Machine-learning estimates (not simulated directly)

BeSn(BO3)2 in R-3, No. 148 by ML-DFT-r2SCAN -> m_e* 0.66 m_0
K6Na3GaSb4 in P63/mmc, No. 194, vanadium-on-gallium substitution by ML-DFT-HSE06 (remark: further charges may be stable) -> (-/0) CTL above the VBM 1.26 eV
SrNiSn in Pnma, No. 62 by ML-DFT-r2SCAN -> bulk modulus B_0 55 GPa
Ge0.34375Si0.65625/Ge interface, strained to Si0.25Ge0.75 (001) by ML-HSE06 + SOC (remark: this method failed a lab check) -> CBO (Ge − Si0.65625Ge0.34375) 0.45 eV
Si in I41/amd, No. 141, dilute Ir impurity by ML-DFT-r2SCAN -> ΔH_sol (elemental solute reference) -0.96 eV
PH4F in F-43m, No. 216, (100) surface plane, from the bulk band edges by ML-r2SCAN+rVV10 -> ionization energy 7.22 eV
Cs2Hf6P3Te6 in P-31m, No. 162 by ML-r2SCAN+rVV10 -> E_form -1.24 eV per atom
glassy Fe-Co-B (15 at.% Co and 8 at.% B, balance Fe) by ML-DFT-r2SCAN (remark: a learned potential made the glass) -> E_form 0.08 eV per atom
Se-Ca-Si glass (24 at.% Ca and 9 at.% Si, balance Se) by ML-r2SCAN+rVV10 (remark: a learned potential made the glass) -> Young's modulus E 23.2 GPa
AgMgBr3 in P21/m, No. 11 by ML-DFT-HSE06 -> predicted VBM–CBM gap 3.69 eV
Cu(111) on a MgCO3(10−14) substrate by ML-r2SCAN+rVV10 (remark: this method failed a lab check) -> work of interfacial separation per unit area 0.49 J m⁻²
Ca2Ag5Ga5 in P63/mmc, No. 194 by ML-r2SCAN+rVV10 -> predicted VBM–CBM gap 0.00 eV
Ga0.5In0.5P/Al0.875In0.125As interface, strained to ZnSe (110) by ML-HSE06 + SOC (remark: this method failed a lab check) -> VBO (In0.5Ga0.5P − In0.125Al0.875As) -0.09 eV
SiO2/HfO2 (amorphous, dipole layer: Th oxide, cation dose: 3.6×10¹⁴/cm²) by ML-DFT-r2SCAN (remark: a learned potential made the glass; this method failed a lab check; the HfO2 is largely crystalline) -> threshold voltage shift -0.413 V
Li3Ta4O12 in Pmc21, No. 26 by ML-DFT-r2SCAN -> predicted VBM–CBM gap 0.00 eV
Tc3Ta deposited on amorphous ZrO2 by ML-DFT-r2SCAN (remark: a learned potential made the glass; this method failed a lab check) -> WF_eff 4.14 eV
Zr3Ba deposited on amorphous ZrO2 by ML-DFT-r2SCAN (remark: a learned potential made the glass) -> ideal work of separation with unrelaxed surfaces 2.83 J m⁻²
TlBiTi2(BO3)4 in P-1 by ML-DFT-r2SCAN -> bulk modulus B_0 75 GPa
FeAs4 in C2221, O on As's site by ML-DFT-HSE06 (remark: further charges may be stable) -> (-/0) CTL above the VBM 1.04 eV
MgCl2(0001) with a Ca(110) overlayer by ML-r2SCAN+rVV10 with HSE06 band edges (remark: this method failed a lab check) -> n-SBH 0.49 eV
CaPdF6(01-12) covered by AlAsO4(01-12) by ML-r2SCAN+rVV10 (remark: this method failed a lab check) -> interface separation energy 1.19 J m⁻²
Hf2Ag4AsN in P3m1, No. 156, (0001) surface plane by ML-DFT-r2SCAN -> surface energy 0.81 J m⁻²
Si10H12I10Se8 in P-1 by ML-r2SCAN+rVV10 -> m_e* 1.16 m_0
Mg3Ag2SnHgSe6S in P-1, No. 2 by ML-r2SCAN and r2SCAN+rVV10 -> static dielectric constant ε_0 10.2
Cs3Nb2S11 in P21/c by ML-r2SCAN+rVV10 -> bulk modulus B_0 17.1 GPa
Mg-La-Al-O glass (cation ratio Mg:La:Al = 43:34:23) by ML-DFT-HSE06 (remark: a learned potential made the glass) -> predicted E_gap (incl. tail states) 4.84 eV
Ti3Te4Se2O18 in P41212, No. 92 by ML-DFT-HSE06 -> predicted VBM–CBM gap 3.96 eV
In0.5625Al0.4375P/AlAs0.75P0.25 on Ge0.96875Sn0.03125(110) by ML-HSE06 + SOC (remark: this method failed a lab check) -> VBO (In0.5625Al0.4375P − AlAs0.75P0.25) -0.08 eV
Zr8SbAs4P3 in P4/mmm, No. 123 by ML-r2SCAN+rVV10 -> predicted VBM–CBM gap 0.00 eV
CrCoNi6 in P4/mmm, Co and Cr on each other's sites, charge: 0 by ML-DFT-r2SCAN -> close anti-site pair energy -0.19 eV
W3Bi deposited on amorphous ZrO2 by ML-DFT-r2SCAN (remark: a learned potential made the glass; this method failed a lab check) -> WF_eff 4.28 eV
amorphous B49Si19H19C13 at 1.909 g/cm³ by ML-DFT-r2SCAN (remark: a learned potential made the glass) -> low-frequency dielectric constant 12.3